Surrogate-model predictions

Mo5Ge3(110) (I4/mcm)/ScTaO4(010) (P2/c) / ML-predicted r2SCAN+rVV10 (remark: this method failed a lab check: work of separation) / ideal work of separation (W_sep) 1.2 J/m²